NdFeIr₂ in Cmcm, orthorhombic
functional: ML-r²SCAN
plasma frequency: 2.45 eV

InAsSb (Sb fraction 0.125)/InAsP (P fraction 0.1875) interface, (001) orientation, at the in-plane lattice constant of GaSb
functional: ML-HSE06 + spin-orbit coupling
remark: this method failed a lab check
conduction-band offset (second layer minus the first layer): 0.08 eV

NdYNi4Sb24Pd4 in Im-3, Nd and Sb on each other's sites, charge: 0
functional: ML-r²SCAN
total energy change on exchanging the positions of two nearby atoms: 1.98 eV

Nb₃Pb/Ge(111) Schottky junction
functional: ML-r²SCAN
interface energy: 0.29 J m⁻²

Cu₃ScS₃ in R-3, rhombohedral
functional: ML-r2SCAN+rVV10
bulk modulus K: 93 GPa

Sr0.5Pb0.5Sn0.75Ti0.25O3/YScO3 on KTaO3(001)
functional: an ML model of a dielectric-dependent hybrid + spin-orbit coupling
remark: this method failed a lab check
valence-band offset (first layer minus the second layer): 0.61 eV

melt-quenched amorphous Pb₀.₈₅Sc₀.₁₅O₁.₀₇
functional: ML-r²SCAN
remark: a learned potential made the glass
DC dielectric constant: 19.4

Ga3P2O2F11 in P-1, (001) surface
functional: ML-r2SCAN+rVV10
ionization potential: 6.99 eV

BiCoO₃ (bismuth cobaltate) in R3c, rhombohedral, neutral Co monovacancy, cobalt-rich environment
functional: ML-r2SCAN+U
ΔEf: 4.66 eV

K₃La₃HfS₈ in R-3m, rhombohedral
functional: ML-r²SCAN
total (electronic + ionic) dielectric constant: 12.8

CaAl₂GeO₆ in R-3, rhombohedral, (10-11) facet
functional: ML-r²SCAN
ionization potential: 6.85 eV

YRh(BO₃)₂ in P-3, trigonal, (11-21) facet, from the bulk band edges
functional: ML-HSE06
ionization potential: 7.09 eV

Pd(111) on top of orthorhombic perovskite-type CaSnO₃(001)
functional: ML-r2SCAN+rVV10 with HSE06 band edges
electron barrier height: 1.25 eV

perovskite zinc metagermanate in Pnma, orthorhombic, neutral Zn monovacancy, zinc-rich environment
functional: ML-r²SCAN
ΔEf: 6.27 eV

ordered Ga₀.₂₅Al₀.₇₅P in P-43m, cubic, Cr atom occupying an Al lattice site
functional: ML-HSE06
remark: further charges may be stable
acceptor ionization energy (−1/0): 1.30 eV

Sr4Pd4Ga3 in C2/c
functional: ML-r²SCAN
plasma frequency: 2.65 eV